Approximate values from a learned model for known or invented materials:

[ML-r2SCAN+rVV10] 1L SnS2 on a Pd(111) electrode: W_ad (unrelaxed) = 1.82 J/m²
[ML-r2SCAN+rVV10] 1L TiS3 on a ZrN(100) electrode: W_ad (unrelaxed) = 2.78 J/m²
[ML-r2SCAN+rVV10] 1L PtTe2 on an Au(100) electrode: W_ad (unrelaxed) = 1.06 J/m²
[ML-r2SCAN+rVV10] 1L phosphorene on a CoSi2(110) electrode: W_ad (unrelaxed) = 1.93 J/m²
[ML-r2SCAN+rVV10] 1L MoSSe (Se side down) on an Al(100) electrode: W_ad (unrelaxed) = 0.41 J/m²
[ML-r2SCAN+rVV10] 1L TiS3 on a Pt(110) electrode: W_ad (unrelaxed) = 2.06 J/m²
[ML-r2SCAN+rVV10] 1L GaS on a Pd(111) electrode: W_ad (unrelaxed) = 1.16 J/m²
[ML-r2SCAN+rVV10] monolayer MoSi2N4 on PtTe: W_ad (unrelaxed) = 0.30 J/m²
[ML-r2SCAN+rVV10] 1L TiS3 on a Pd(111) electrode: W_ad (unrelaxed) = 1.71 J/m²
[ML-r2SCAN+rVV10] 1L GeS on a Cu(100) electrode: W_ad (unrelaxed) = 1.27 J/m²
[ML-r2SCAN+rVV10] monolayer WS2 on Ti3C2Cl2: W_ad (unrelaxed) = 0.29 J/m²
[ML-r2SCAN+rVV10] monolayer MoSi2N4 on PdBi2: W_ad (unrelaxed) = 0.31 J/m²
[ML-r2SCAN+rVV10] monolayer BiOBr on PtTe: W_ad (unrelaxed) = 0.24 J/m²
[ML-r2SCAN+rVV10] 1L GaS on a Tl(10-10) electrode: W_ad (unrelaxed) = 0.29 J/m²
[ML-r2SCAN+rVV10] monolayer GaSe on Ir(100): W_ad (unrelaxed) = 1.24 J/m²
[ML-r2SCAN+rVV10] 1L GaS on a VN(100) electrode: W_ad (unrelaxed) = 0.49 J/m²
[ML-r2SCAN+rVV10] monolayer Sb2Te3 on Sb(01-12): W_ad (unrelaxed) = 0.37 J/m²
[ML-r2SCAN+rVV10] 1L PdSe2 on a Ni(110) electrode: W_ad (unrelaxed) = 3.14 J/m²
[ML-r2SCAN+rVV10] 1L TiS3 on a Rh(100) electrode: W_ad (unrelaxed) = 3.23 J/m²
[ML-r2SCAN+rVV10] 1L MoTe2 on a NiTe2 electrode: W_ad (unrelaxed) = 0.31 J/m²
[ML-r2SCAN+rVV10] 1L h-BN on a Sc(10-10) electrode: W_ad (unrelaxed) = 1.22 J/m²
[ML-r2SCAN+rVV10] 1L WSe2 on a Zn(10-10) electrode: W_ad (unrelaxed) = 0.40 J/m²
[ML-r2SCAN+rVV10] 1L PtS2 on a TiTe2 electrode: W_ad (unrelaxed) = 0.27 J/m²
[ML-r2SCAN+rVV10] 1L BiOCl on an Ir(111) electrode: W_ad (unrelaxed) = 0.43 J/m²
[ML-r2SCAN+rVV10] 1L BiOI on a Pd(100) electrode: W_ad (unrelaxed) = 1.08 J/m²
[ML-r2SCAN+rVV10] 1L SnSe on a Rh(111) electrode: W_ad (unrelaxed) = 2.00 J/m²
[ML-r2SCAN+rVV10] 1L SnSe on an Os(0001) electrode: W_ad (unrelaxed) = 2.51 J/m²
[ML-r2SCAN+rVV10] monolayer WS2 on HfN(100): W_ad (unrelaxed) = 1.25 J/m²
[ML-r2SCAN+rVV10] 1L WSSe (Se side down) on a Sn(101) electrode: W_ad (unrelaxed) = 0.36 J/m²
[ML-r2SCAN+rVV10] 1L PdSe2 on a Sn(101) electrode: W_ad (unrelaxed) = 0.57 J/m²
[ML-r2SCAN+rVV10] monolayer BiOI on Pt(111): W_ad (unrelaxed) = 0.61 J/m²
[ML-r2SCAN+rVV10] monolayer GaS on TaN(100): W_ad (unrelaxed) = 2.09 J/m²